Machine-learning estimates, not calculations

Calculations on the complex formed by chlorine at an interstitial site and titanium substituting for magnesium (Cl_i–Ti_Mg) in rock-salt magnesium monoxide with ML-predicted HSE06 yield a complex binding energy ((Ti_Mg–Cl_i)⁺¹ from Ti_Mg⁺¹ + Cl_i⁰, > 0 is attractive) of 0.87 eV.
With surrogate HSE06, we obtain for the complex formed by phosphorus substituting for oxygen and calcium substituting for aluminum (PO–CaAl) in α-aluminium oxide [#167] a complex binding energy ((Ca_Al–P_O)⁻² from Ca_Al⁻¹ + P_O⁻¹, > 0 is attractive) of -0.5 eV.
Calculations on diffusion of the Ta_Si-V_Si complex in 4H-carborundum (+3 charge state) with ML-predicted r2SCAN yield a migration barrier of 5.23 eV.
Calculations on the complex formed by phosphorus substituting for gallium and beryllium substituting for gallium (PGa–BeGa) in cubic gallium monoarsenide with ML-HSE06 (remark: shallow levels aren't counted) yield a trap level Et − Ev (0/+1) of 1.07 eV.